Properties predicted by machine learning

With ML-DFT (r2SCAN), we obtain for a (010) slab of MgGeN2 (magnesium germanium nitride) [P21/c] (from the bulk band edges) an ionization potential (IP) of 5.5 eV.
Calculations on the (0001) surface of Sr2Hf7O16 [R-3] (from the bulk band edges) with ML-DFT (r2SCAN) yield an ionization potential (IP) of 6.6 eV.
Calculations on a (10-1) slab of lead vanadium oxide PbVO3 [Cm] (from the bulk band edges) with ML-r²SCAN+U yield an ionization potential (IP) of 4.9 eV.
Calculations on the ScC4ONH7Cl (010) surface [C2/m] (from the bulk band edges) with ML-hybrid DFT (HSE06) yield an ionization potential (IP) of 7.4 eV.
Calculations on the Cu3PSe2S2 (110) surface [P-421m] (from the bulk band edges) with ML-r²SCAN+rVV10 yield an ionization potential (IP) of 5.0 eV.
Calculations on a (010) slab of cesium rubidium neptunium sulfide CsRbNpS3 [C2/c] (from the bulk band edges) with ML-r²SCAN+rVV10 yield an ionization potential (IP) of 3.5 eV.
With ML-hybrid DFT (HSE06), we obtain for a (111) slab of Ag3AsO4 (silver arsenate) [P-43n] (from the bulk band edges) an ionization potential (IP) of 6.7 eV.
With ML-DFT (r2SCAN), we obtain for the (001) surface of As2P4O15 [Cm] (from the bulk band edges) an ionization potential (IP) of 9.5 eV.